Machine-learning estimates, not calculations

Q: What does ML-predicted HSE06 give for As on Ga's site next to a vacancy of O in crystalline InGaZnO4, with Ga and Zn ordered in rows (remark: shallow levels aren't counted)?
A: The transition level below conduction band (+2/+1) is 0.31 eV.